Surrogate-model predictions

Within estimated HSE06, Se on O's site next to Sn on In's site in bixbyite In2O3 (remark: shallow levels aren't counted) is found to have a +5/+3 thermodynamic level (from VBM) of 0.4 eV.